Machine-learning estimates, not calculations

[surrogate r²SCAN+rVV10] I-42d CuGaS2(110) on R-3 CaPtF6(01-12): ideal work of separation (W_sep) = 0.5 J/m^2
[surrogate r²SCAN+rVV10] Cu(001) on NaF(001) (rock salt structure) (remark: this method failed a lab check: a work of adhesion's change between two substrates): separation work = 0.4 J/m^2
[surrogate r²SCAN+rVV10] ZrW2(110) on top of NbPd3(001): ideal work of separation (W_sep) = 5 J/m^2
[surrogate r²SCAN+rVV10] R-3m Ti8C5(01-12) on Fd-3m Fe3O4(100): ideal work of separation (W_sep) = 4.7 J/m^2
[surrogate r²SCAN+rVV10] Au(001) on HfN(110) (rock salt structure) (remark: this method has passed no lab check, and failed one on pairs that react): separation work = 3.1 J/m^2
[surrogate r²SCAN+rVV10] cubic NbN(100) on top of Hf2N2S(0001) (remark: this method failed a lab check: work of separation): ideal work of separation (W_sep) = 2.1 J/m^2
[surrogate r²SCAN+rVV10] ZrAl3(001) on top of IrO2(110): ideal work of separation (W_sep) = 4.2 J/m^2
[surrogate r²SCAN+rVV10] Bi2MgO6(101) on top of AlPO4(10-10): ideal work of separation (W_sep) = 1.2 J/m^2
[surrogate r²SCAN+rVV10] α-W(110) on top of CdAs2(100) (remark: this method failed a lab check: work of separation): ideal work of separation (W_sep) = 2.1 J/m^2
[surrogate r²SCAN+rVV10] Ba3MgNb2O9(11-20) on top of Bi2MgO6(110): ideal work of separation (W_sep) = 1.8 J/m^2
[surrogate r²SCAN+rVV10] Sc(0001) on HfSi2(101) (C49 structure) (remark: this method has passed no lab check, and failed one on pairs that react): separation work = 3.2 J/m^2
[surrogate r²SCAN+rVV10] Ga-terminated Ti2GaC(0001) (211 MAX structure)/Sr(111) interface (remark: this method has passed no lab check, and failed one on pairs that react): separation work = 1.8 J/m^2
[surrogate r²SCAN+rVV10] P4/mmm CuAu(101) on P6/mmm YSi2(10-10): ideal work of separation (W_sep) = 2.4 J/m^2
[surrogate r²SCAN+rVV10] P63/mmc BaAgP(10-10) on P212121 BeO2H2(001): ideal work of separation (W_sep) = 0.7 J/m^2
[surrogate r²SCAN+rVV10] NbIr3(111) on top of BiNbO4(010) (remark: this method failed a lab check: work of separation): ideal work of separation (W_sep) = 1.6 J/m^2
[surrogate r²SCAN+rVV10] Ta(100) on top of HfSiO4(110) (remark: this method failed a lab check: work of separation): ideal work of separation (W_sep) = 1.7 J/m^2
[surrogate r²SCAN+rVV10] Zn(0001) on BN(0001) (layered boron nitride structure) (remark: this method failed its lab check): separation work = 0.3 J/m^2
[surrogate r²SCAN+rVV10] PdCoO2(0001) on top of PrHg(110): ideal work of separation (W_sep) = 4.3 J/m^2
[surrogate r²SCAN+rVV10] VB(010) on top of Co2MnAl(110): ideal work of separation (W_sep) = 5 J/m^2
[surrogate r²SCAN+rVV10] Fm-3m ThGe(100) on Im-3m Cr(110): ideal work of separation (W_sep) = 2.8 J/m^2
[surrogate r²SCAN+rVV10] TmTl(110) on top of WTe2(001): ideal work of separation (W_sep) = 1.1 J/m^2
[surrogate r²SCAN+rVV10] SrSnO3(010) on top of InP(110): ideal work of separation (W_sep) = 1.1 J/m^2
[surrogate r²SCAN+rVV10] TmTl(100) on top of LaPd3(100): ideal work of separation (W_sep) = 3.6 J/m^2
[surrogate r²SCAN+rVV10] Bi2Te2Se(0001) on top of hexagonal MoS2(0001): ideal work of separation (W_sep) = 0.3 J/m^2